Estimates, from a fitted model

# ML-estimated atomic volume [Å³]
TaIn3O7 (C2221, No. 20): 12.25
BaSrSe2O6: 16.85
Pr2BaGe2: 30.9
EuIn3: 26.1
NbC5O6: 16.02
NiH1.4F0.6: 7.07
Li4TiS4O13: 12.35
CsNdTiO4: 16.22
Rb2CuH12Mo2O14 (P21/c, No. 14): 11.57
LiZr2P2: 17.46
K10Hf5NF27: 15.72
Cs2As2PbO7: 19.09
YFe2B2: 11.96
Al3Cl7: 27.4
Dy10S19: 20.0
Ca3AsF3: 18.78
IrPd: 14.26
RbCdSiAs1.9I0.1: 27.3
NaSnF5: 15.32
cesium hexafluoroscandate (Cs3ScF6): 22.1
BaOs2: 21.6
Na2RbAuS2 (Pnnm, No. 58): 26.8
Sn2ClI3: 35.1
K2Ca6CuP8O28: 13.29
Sr3TbIr0.05Rh0.95O6: 14.26
CsSnAsO5: 16.59
Y3Al3RuSn2: 21.4
LaBMoS6: 21.6
K6TeW2Cl2O10: 19.81
cesium trifluoromethoxide (CsCOF3): 18.40
CoTlBr5: 31.2
As3CN2Cl13: 26.2